Properties predicted by machine learning for materials that may not exist.

When a-La2O3–WO3 (85.2 mol% La2O3, 14.8 mol% WO3) is calculated with ML-r2SCAN+rVV10 (remark: a learned potential made the glass), the ΔE_f is -3.57 eV/atom.
We ran ML-DFT-r2SCAN on a neutral Ag vacancy in AgInS2 (space group P2/c) (Ag-rich) and found that its E_f is 0.53 eV.
When the HfTe2/1L BiOI junction is calculated with ML-r2SCAN+rVV10 with HSE06 band edges (remark: this method failed a lab check), the electron Schottky barrier is 0.05 eV.
When interstitial H in Cu2Mg(PO4)2 (space group C2) (in the growth that favours it most) is calculated with ML-r2SCAN with HSE06 band edges (remark: further charges may be stable), the ΔH_f (E_F = E_VBM + E_g/2) is 0.70 eV.